All values below are estimates from a machine-learned model of what the named method would give, not calculations or measurements. Some random noise has been added.

In this work, the pair stabilization energy (energy saved by combining two neutral defects into a neutral complex) for an extra Cu atom between lattice sites immediately neighbouring one Cl atom in an interstitial position in zinc-blende ZnSe at the ML-HSE06 level is about 2.42 eV.
We consider Tl(0001)/Zr-ended Zr2SnC(0001) (211 MAX structure) with 2.9 atoms/nm² of H between film and substrate (remark: this method has passed no lab check, and failed one on pairs that react), for which the ML-r2SCAN+rVV10 relaxed adhesion energy (work per area to split the interface, minimized over which surface keeps the impurity) is about 2.05 J/m².
The ML-HSE06 result for the binding energy (neutral pair relative to its separate neutral parts, positive if bound) of SiGe, ordered as zinc blende (the real alloy is random) with an extra Fe atom between lattice sites sitting right next to Ru at a site normally held by Si is 1.3 eV.
Applied to the 1NN complex of a single Cu interstitial with a single Ga atom replacing Si in SiGe, ordered as zinc blende (the real alloy is random), ML-HSE06 gives the binding energy (neutral pair relative to its separate neutral parts, positive if bound) as 1.57 eV.
Density functional theory with ML-r2SCAN+rVV10 puts the relaxed film-substrate work of separation for the Mg(0001)-on-B-ended aluminium diboride-type VB2(0001) interface carrying 2.0e14 atoms/cm² of H (remark: this method has passed no lab check, and failed one on pairs that react) at about 2.8 J/m2.
Evaluating the binding energy for a complex of a single S interstitial and the As-on-La substitution at nearest-neighbour separation in La2O3 (P-3m1) (remark: all defects neutral) with ML-HSE06 gives 4.0 eV.
The ML-r2SCAN+rVV10 data give the work of adhesion (energy per area to part the interface into relaxed surfaces, leaving the impurity where the energy is lower) for Re(0001) on AlN(11-20) (wurtzite structure) with an amount of F equivalent to 1/3 ML between them (remark: this method failed its lab check) as 2.1 J/m².
ML-r2SCAN+rVV10 | Ta(110) on M′-fergusonite-type YTaO4(010) with H at 1/2 monolayer coverage where the two meet (remark: this method failed a lab check: a work of adhesion's change between two substrates) | impurity-modified work of separation | 1.00 J/m²
For the segregation energy (minimum dopant energy over interface sites minus its energy within the semiconductor) of a single C atom replacing Si at the Si(110) face beneath a layer of Ag (fcc) (remark: an idealized interface), ML-r2SCAN yields about -0.9 eV.
The short answer is that the ML-HSE06 association energy (energy released on pairing, with all species neutral) for HfZrO4 containing the Co interstitial and Ti at an interstitial site as nearest neighbours is 0.1 eV.
We report the ML-r2SCAN segregation energy (final minus initial energy as the dopant leaves the semiconductor interior for the best interface site) for a single Mo interstitial in the interfacial region of Sr5Ge3/Si(110) (remark: an idealized interface) as -1.70 eV.
Note on substitutional Sc on the Si site in the first coordination shell of a single Cr interstitial in SiGe, ordered as zinc blende (the real alloy is random): complex binding energy (sum of the two neutral formation energies minus that of the neutral pair) with ML-HSE06 is about 1.3 eV.
The ML-HSE06 number for the neutral-pair binding energy of a defect pair in SiGe, ordered as zinc blende (the real alloy is random) with a single Al atom replacing Si next to Sr on the Ge sublattice is 1.2 eV.
In the ML-r2SCAN description of an extra H atom between lattice sites placed at the YGe-on-Si(110) interface (remark: an idealized interface), the segregation energy (energy change on moving the dopant from inside the semiconductor to its most stable interface site) is -2.3 eV.
Checked the ML-r2SCAN relaxed adhesion energy (work per area to split the interface, minimized over which surface keeps the impurity) for the In(101)/corundum-type Al2O3(0001) interface with 5.1 F atoms per square nanometre (remark: not checked against measurements) and got 0.83 J/m2.
ML-HSE06 predicts the defect-pair binding energy for the Ni-on-Si substitution as a nearest neighbour of substitutional Br on the C site in SiC (F-43m) (remark: all defects neutral) to be 4.12 eV.
